Machine-learning estimates, not calculations

surrogate r2SCAN predicts that vacancy-mediated F diffusion on the Te sublattice in zinc blende CdTe (singly positive) has a migration barrier of 1.6 eV.
ML-HSE06 gives a complex of Al incorporated on the Si sublattice and Y incorporated on the Si sublattice in alpha-quartz SiO$_{2}$ a binding energy (energy released on pairing) for Al$_\text{Si}^{0}$ + Y$_\text{Si}^{0}$ ⇌ (Al$_\text{Si}$–Y$_\text{Si}$)$^{0}$ of 1.17 eV.
ML-predicted HSE06 gives a complex of W incorporated on the Hf sublattice and interstitial Cu in monoclinic HfO$_{2}$ in P2$_{1}$/c a binding energy (energy released on pairing) for Fermi level at the host's own trapped hole's level of -1.19 eV.
ML-predicted r2SCAN predicts that Au hopping between interstitial positions in ordered zinc blende InGaAs$_{2}$ (singly negative) has a migration barrier of 0.62 eV.